Machine-learning estimates, not calculations

Compound & Space group & System & Functional & Remark & Result \\
\hline
4H-SiC & - & B substituting for Si neighboring F substituting for Si & estimated DFT-HSE06 & - & pair binding energy for B_{Si}^- + F_{Si}^2+ ⇌ (B_{Si}-F_{Si})^+ (energy released on pairing) 1.46 eV \\
A-type La2O3 & - & Ga substituting for La neighboring Zr substituting for La & ML-predicted DFT-HSE06 & - & pair binding energy for Ga_{La}^2- + Zr_{La}^+ ⇌ (Ga_{La}-Zr_{La})^- (energy released on pairing) 0.49 eV \\
α-quartz SiO2 & P3221 & Be on Si's site next to C on O's site & ML-DFT-HSE06 & shallow levels aren't counted & (0/−) level relative to the valence band maximum 4.85 eV \\
β-Ga2O3 & - & Y substituting for Ga neighboring vanadium in an interstitial position & ML-DFT-HSE06 & - & pair binding energy for Y_{Ga}^0 + vanadium_{i}^0 ⇌ (Y_{Ga}-vanadium_{i})^0 (energy released on pairing) 0.23 eV \\
o-HfO2 & Pca2_1 & Ca substituting for Hf neighboring Cd substituting for Hf & surrogate DFT-HSE06 & - & pair binding energy for Ca_{Hf}^0 + Cd_{Hf}^+ ⇌ (Ca_{Hf}-Cd_{Hf})^+ (energy released on pairing) 0.86 eV \\
GaN & P63mc & Br migration by the vacancy mechanism, wurtzite, on N's site, paired with a vacancy of N, charge +3 & ML-predicted DFT-HSE06 & - & migration barrier 4.03 eV \\
α-Al2O3 & - & Hf substituting for Al neighboring Ta substituting for Al & ML-estimated DFT-HSE06 & - & pair binding energy for Hf_{Al}^+ + Ta_{Al}^0 ⇌ (Hf_{Al}-Ta_{Al})^+ (energy released on pairing) 1.06 eV \\
InGaZnO4 & P2/m & gallium divacancy, ordered alloy phase & ML-DFT-HSE06 & - & pair binding energy for EF at midgap (energy released on pairing) 1.19 eV \\
Ge & - & interstitial Hf diffusion, net charge +4 & ML-DFT-r2SCAN & - & migration barrier 1.57 eV \\
2H-WS2 & P6_3/mmc & N substituting for S neighboring Sc substituting for W & ML-DFT-HSE06 & - & pair binding energy for EF at the CBM (energy released on pairing) -0.83 eV \\
HfZrO4 & Pc & S on O's site next to interstitial O, an ordered alloy & ML-estimated DFT-HSE06 & - & pair binding energy for S_{O}^0 + O_{i}^2- ⇌ (S_{O}-O_{i})^2- (energy released on pairing) 0.62 eV \\
rhombohedral LaAlO3 & R-3c & As on Al's site next to Y on Al's site & surrogate DFT-HSE06 & shallow levels aren't counted & (2+/0) level's depth below the conduction band minimum 1.94 eV \\
rutile GeO2 & P4_2/mnm & P substituting for O neighboring Na in an interstitial position & estimated DFT-HSE06 & shallow levels aren't counted & (6+/4+) level relative to the valence band maximum 0.64 eV \\
MgO & - & Cr in an interstitial position neighboring K in an interstitial position & surrogate DFT-HSE06 & shallow levels aren't counted & (4+/3+) level relative to the valence band maximum 1.39 eV \\
Si2N2O & Cmc21 & Mo on Si's site next to S on N's site & ML-predicted DFT-HSE06 & - & pair binding energy for Mo_{Si}^+ + S_{N}^+ ⇌ (Mo_{Si}-S_{N})^2+ (energy released on pairing) -0.57 eV \\
AlN & - & Se substituting for N neighboring Cl in an interstitial position & surrogate DFT-HSE06 & - & pair binding energy for EF at the CBM (energy released on pairing) 0.59 eV \\
h-BN & P6_3/mmc & As substituting for B neighboring Cu in an interstitial position & ML-predicted DFT-HSE06 & shallow levels aren't counted & (2+/+) level relative to the valence band maximum 1.15 eV \\
baddeleyite (ZrO2) & - & La substituting for Zr neighboring Sn substituting for Zr & surrogate DFT-HSE06 & - & pair binding energy for La_{Zr}^+ + Sn_{Zr}^+ ⇌ (La_{Zr}-Sn_{Zr})^2+ (energy released on pairing) 0.36 eV \\
InP & - & P on the In site neighboring Sb substituting for In & ML-DFT-HSE06 & - & pair binding energy for P_{In}^2+ + Sb_{In}^+ ⇌ (P_{In}-Sb_{In})^3+ (energy released on pairing) -0.41 eV \\
zircon-type ZrSiO4 & I4_1/amd & interstitial vanadium diffusion, doubly positive & ML-predicted DFT-r2SCAN & - & migration barrier 0.94 eV \\
cassiterite (SnO2) & - & Cd substituting for Sn neighboring Re substituting for Sn & surrogate DFT-HSE06 & - & pair binding energy for Cd_{Sn}^2- + Re_{Sn}^3+ ⇌ (Cd_{Sn}-Re_{Sn})^+ (energy released on pairing) 2.82 eV \\
Si & - & substitutional Pt impurity neighboring N in an interstitial position & estimated DFT-HSE06 & - & pair binding energy for EF at the VBM (energy released on pairing) 0.87 eV \\
Cu2O & Pn-3m & Sb substituting for Cu neighboring Mn in an interstitial position & ML-DFT-HSE06 & shallow levels aren't counted & (2+/+) level relative to the valence band maximum 0.68 eV \\
GaAs & - & Mg substituting for Ga neighboring Ta substituting for Ga & ML-predicted DFT-HSE06 & - & pair binding energy for Mg_{Ga}^- + Ta_{Ga}^0 ⇌ (Mg_{Ga}-Ta_{Ga})^- (energy released on pairing) 0.07 eV \\